Approximate values: calculated results with some random noise added.

For a system consisting of an interstitial fluorine atom next to magnesium at the silicon position in 4H-carborundum, the approximate HSE06 Eb for neutral pair from neutral constituents (positive if bound) is 3.60 eV.
The Eb for neutral pair from neutral constituents (positive if bound) that approximate HSE06 assigns to zirconium at the hafnium position next to carbon at the oxygen position in monoclinic hafnium dioxide (No. 14) is about 0.19 eV.
System: interstitial H next to interstitial H in zinc-blende CdTe (F-43m); functional: approximate HSE06; Eb for neutral pair from neutral constituents (positive if bound): about 3.28 eV.
Result for scandium at the magnesium position next to nitrogen at the oxygen position in B1 magnesia, approximate HSE06 level, Eb for neutral pair from neutral constituents (positive if bound): about 4.9 eV.
In approximate HSE06, the Eb for neutral pair from neutral constituents (positive if bound) associated with Ge on Si's site next to Si on C's site in 4H-SiC (P63mc) (remark: Ge_Si–Si_C(0) can rearrange into a lower defect) is about -0.3 eV.
Checked the approximate HSE06 Eb for neutral pair from neutral constituents (positive if bound) for germanium at the gallium position next to beryllium at the gallium position in β-gallia (No. 12) and got 3.30 eV.
System: an interstitial potassium atom next to magnesium at the silicon position in low quartz (silicon dioxide) (remark: the host may rearrange around Mg_Si(0)); functional: approximate HSE06; Eb for neutral pair from neutral constituents (positive if bound): 7.20 eV.
Q: What is the approximate HSE06 Eb for neutral pair from neutral constituents (positive if bound) for a nitrogen-site vacancy next to magnesium at the gallium position in wurtzite gallium(III) nitride? A: 4.21 eV.
The approximate HSE06 functional places the Eb for neutral pair from neutral constituents (positive if bound) for zirconium at the hafnium position next to lanthanum at the hafnium position in monoclinic hafnium dioxide (No. 14) at 0.5 eV.
